# Predictions of a model fitted to DFT

ML-BEEF-vdW, on RPBE's structures gives the (331) face of Au$_2$RbCs (Fm-3m, #225) a BEEF-vdW oxygen adsorption energy E$_{ads}$ of 1.16 eV.

ML-r²SCAN predicts that the (001) face of In$_3$N (C222$_1$, #20) has an E$_{surf}$ of 0.43 J/m2.

ML-r²SCAN+rVV10 with HSE06 band edges gives Sn on Se's site in CdZn3Se4 (Pmn21) (in the growth that favours it most) (remark: further charges may be stable) a defect formation energy with E$_F$ halfway between the VBM and CBM of 2.54 eV.

ML-r²SCAN+rVV10 predicts that Ti-terminated CaTiO$_3$ (010) covered by CuZn (110) (remark: this method failed a lab check) has a W$_{sep}$ of 0.92 J/m2.